# Learned estimates of DFT results for known or invented materials

1. Al15Zr6MgSi4 (No. 140): ML-r²SCAN sunlight absorbed by an opaque piece 40.7 %
2. Ir4Ga3Zn8Ti5Sc10 (No. 71): ML-r²SCAN sunlight absorbed by an opaque piece 43.6 %
3. Zn6BaPd5 (No. 65): ML-r²SCAN sunlight absorbed by an opaque piece 33.1 %
4. Sc2MgP (Amm2): ML-r²SCAN sunlight absorbed by an opaque piece 51.6 %
5. Ni2ScYSi4 (No. 38): ML-r²SCAN sunlight absorbed by an opaque piece 45.5 %
6. Sc14HfZr (Amm2): ML-r²SCAN sunlight absorbed by an opaque piece 44.5 %
7. GaYGe (No. 63): ML-r²SCAN sunlight absorbed by an opaque piece 40.4 %
8. Ti9Ni13Ir8 (P-1): ML-r²SCAN sunlight absorbed by an opaque piece 39.4 %
9. Au4Rh2Te3 (C2/m): ML-r2SCAN+rVV10 sunlight absorbed by an opaque piece 43.5 %
10. RhPdIrBa8 (No. 113): ML-r²SCAN sunlight absorbed by an opaque piece 51.9 %
11. InPd5P (No. 123): ML-r²SCAN sunlight absorbed by an opaque piece 38.7 %
12. Hf2ScMgN4 (No. 74): ML-r²SCAN sunlight absorbed by an opaque piece 54.4 %
13. IrNiZrPt (No. 216): ML-r²SCAN sunlight absorbed by an opaque piece 42.0 %
14. PdY3Si3 (No. 99): ML-r²SCAN sunlight absorbed by an opaque piece 49.7 %
15. AuTiLa2 (No. 225): ML-r²SCAN sunlight absorbed by an opaque piece 36.7 %
16. Sc4CoSnSb (Cmcm): ML-r²SCAN sunlight absorbed by an opaque piece 50.6 %
17. Ga6Ni6Sr (No. 71): ML-r²SCAN sunlight absorbed by an opaque piece 37.8 %
18. Cu6TiSc5 (No. 71): ML-r²SCAN sunlight absorbed by an opaque piece 42.4 %
19. Pt2PdLa (No. 63): ML-r²SCAN sunlight absorbed by an opaque piece 46.1 %
20. Ni4Mn5 (No. 63): ML-r²SCAN sunlight absorbed by an opaque piece 41.7 %
21. CoCu5Au2 (P4/mmm): ML-r²SCAN sunlight absorbed by an opaque piece 27.3 %
22. CrWTa5C5 (No. 129): ML-r²SCAN sunlight absorbed by an opaque piece 40.4 %
23. Au5Pt3NiCa3 (No. 12): ML-r²SCAN sunlight absorbed by an opaque piece 39.8 %
24. Bi2Zn2LaSr (No. 164): ML-r²SCAN sunlight absorbed by an opaque piece 53.5 %